AgTaO3/YScO3 heterostructure, pseudomorphic on YInO3(001) by an ML model of a dielectric-dependent hybrid+SOC (remark: this method failed a lab check) -> band offset VBM(AgTaO3) − VBM(YScO3) 0.61 eV